melt-quenched amorphous arsenic-sulfur (12 at.% As and 88 at.% S)
functional: ML-hybrid DFT (HSE06)
remark: a learned potential made the glass
predicted gap without tail states: 3.09 eV

melt-quenched amorphous gallium-germanium-antimony-sulfur (30 at.% Ga, 21 at.% Ge, 12 at.% Sb and 37 at.% S)
functional: ML-hybrid DFT (HSE06)
remark: a learned potential made the glass
predicted gap without tail states: 1.91 eV

amorphous Ge92Ta8 oxynitride with 26% N
functional: ML-hybrid DFT (HSE06)
remark: a learned potential made the glass
predicted gap with tail states: 3.43 eV

melt-quenched amorphous gallium-arsenic-antimony-tellurium-selenium (13 at.% Ga, 9 at.% As, 10 at.% Sb, 40 at.% Te and 28 at.% Se)
functional: ML-r2SCAN+D3
remark: a learned potential made the glass
predicted gap without tail states: 1.13 eV